At the ML-HSE06 + SOC level, the junction between In0.625Ga0.375As and Zn0.3125Mg0.6875Se, coherently strained to (001)-oriented InP (remark: this method failed a lab check) shows a conduction band offset of Zn0.3125Mg0.6875Se with respect to In0.625Ga0.375As of 1.0 eV.
According to ML-HSE06 + SOC, the junction between Hg0.625Zn0.375S and Hg0.3125Cd0.6875Se, coherently strained to (001)-oriented GaAs0.25Sb0.75 (remark: this method failed a lab check) has a conduction band offset of Hg0.3125Cd0.6875Se with respect to Hg0.625Zn0.375S of 0.0 eV.
At the ML-HSE06 + SOC level, Al0.625Ga0.375Sb/In0.9375Ga0.0625As on AlSb(001) (remark: this method failed a lab check) shows a conduction band offset of In0.9375Ga0.0625As with respect to Al0.625Ga0.375Sb of -1.4 eV.
At the ML-HSE06 + SOC level, ZnTe/MgTe on ZnTe(001) (remark: this method failed a lab check) shows a conduction band offset of MgTe with respect to ZnTe of 0.3 eV.
At the ML-HSE06 + SOC level, the junction between In0.75Ga0.25As0.375P0.625 and In0.8125Ga0.1875As0.5625P0.4375, coherently strained to (001)-oriented InAs (remark: this method failed a lab check) shows a conduction band offset of In0.8125Ga0.1875As0.5625P0.4375 with respect to In0.75Ga0.25As0.375P0.625 of -0.1 eV.
At the ML-HSE06 + SOC level, GaSb/In0.625Al0.375As0.875Sb0.125 on In0.125Ga0.875Sb(001) (remark: this method failed a lab check) shows a conduction band offset of In0.625Al0.375As0.875Sb0.125 with respect to GaSb of -0.4 eV.
According to ML-HSE06 + SOC, GaSb/In0.4375Al0.5625Sb on In0.8125Ga0.1875Sb(001) (remark: this method failed a lab check) has a conduction band offset of In0.4375Al0.5625Sb with respect to GaSb of 0.6 eV.
According to ML-HSE06 + SOC, the junction between In0.5Ga0.5Sb and AlAs0.0625Sb0.9375, coherently strained to (110)-oriented GaSb (remark: this method failed a lab check) has a conduction band offset of AlAs0.0625Sb0.9375 with respect to In0.5Ga0.5Sb of 0.5 eV.
According to ML-HSE06 + SOC, the junction between In0.1875Al0.125Ga0.6875As and AlAs0.25Sb0.75, coherently strained to (001)-oriented GaAs (remark: this method failed a lab check) has a conduction band offset of AlAs0.25Sb0.75 with respect to In0.1875Al0.125Ga0.6875As of 0.1 eV.
According to ML-HSE06 + SOC, In0.6875Ga0.3125As/Al0.625Ga0.375As0.625P0.375 on InP(001) (remark: this method failed a lab check) has a conduction band offset of Al0.625Ga0.375As0.625P0.375 with respect to In0.6875Ga0.3125As of 0.7 eV.
According to ML-HSE06 + SOC, Al0.3125Ga0.6875As0.5P0.5/AlAs0.875Sb0.125 on GaAs(001) (remark: this method failed a lab check) has a conduction band offset of AlAs0.875Sb0.125 with respect to Al0.3125Ga0.6875As0.5P0.5 of -0.2 eV.
According to ML-HSE06 + SOC, the junction between Hg0.1875Zn0.8125S0.8125Te0.1875 and gallium arsenide, coherently strained to (110)-oriented GaAs (remark: this method failed a lab check) has a conduction band offset of GaAs with respect to Hg0.1875Zn0.8125S0.8125Te0.1875 of 0.3 eV.